Learned estimates of DFT results for materials that may not exist (not calculations).

Crystal  Method  Remark  Density (d) [g/cm3]
amorphous In2O3–Ga2O3–SnO2 (54.1 mol% In2O3, 29.4 mol% Ga2O3, 16.5 mol% SnO2)  ML-r²SCAN+rVV10  a learned potential made the glass  6.41
amorphous Ge7Sb29Se64 (at.%)  ML-r²SCAN+rVV10  a learned potential made the glass  4.94
amorphous (Bi2O3)0.55(PbO)0.45  ML-r²SCAN+rVV10  a learned potential made the glass  8.23
amorphous As44Sn3Te53  ML-r²SCAN+rVV10  a learned potential made the glass  5.42
amorphous Fe69Hf21Al10 (at.%)  ML-DFT-r2SCAN  a learned potential made the glass  9.31
amorphous Ag12Zn5Se83 (at.%)  ML-r²SCAN+rVV10  a learned potential made the glass  5.02
amorphous Ta59Co22Al11Si8 (at.%)  ML-DFT-r2SCAN  a learned potential made the glass  13.28
amorphous La51N49 oxynitride with 22% N  ML-r²SCAN+rVV10  a learned potential made the glass  5.38
amorphous Co88B12 (at.%)  ML-DFT-r2SCAN  a learned potential made the glass  8.61
amorphous Fe63Hf8B29 (at.%)  ML-DFT-r2SCAN  a learned potential made the glass  8.25
amorphous Te34Se66 (at.%)  ML-r²SCAN+rVV10  a learned potential made the glass  4.88
amorphous Ge26As15S59  ML-r²SCAN+rVV10  a learned potential made the glass  3.02
amorphous Si76P15Ni9 oxide  ML-r²SCAN+rVV10  a learned potential made the glass  2.39
amorphous Cu57Al23Ti13Mg7  ML-DFT-r2SCAN  a learned potential made the glass  6.08
amorphous Ge23Te34Se43 (at.%)  ML-r²SCAN+rVV10  a learned potential made the glass  4.74
amorphous (Y2O3)0.295(HfO2)0.485(Lu2O3)0.22  ML-r²SCAN+rVV10  a learned potential made the glass  7.76
amorphous Si0.65Al0.35O1.491N0.223  ML-r²SCAN+rVV10  a learned potential made the glass  2.59
amorphous Ga13In6Ge26Se55 (at.%)  ML-r²SCAN+rVV10  a learned potential made the glass  4.83
amorphous (TeO2)0.59(Bi2O3)0.282(HfO2)0.09(SiO2)0.038  ML-r²SCAN+rVV10  a learned potential made the glass  7.03
amorphous (ZrO2)0.919(Na2O)0.081  ML-r²SCAN+rVV10  a learned potential made the glass  5.19
amorphous (ZnO)0.594(In2O3)0.143(HfO2)0.263  ML-r²SCAN+rVV10  a learned potential made the glass  7.03
amorphous S61Mg23Zn16 oxide  ML-r²SCAN+rVV10  a learned potential made the glass  3.10
amorphous Ge60Ni22P10Ti8  ML-DFT-r2SCAN  a learned potential made the glass  5.94
amorphous Si0.95Te0.05O0.563N0.958  ML-r²SCAN+rVV10  a learned potential made the glass  3.03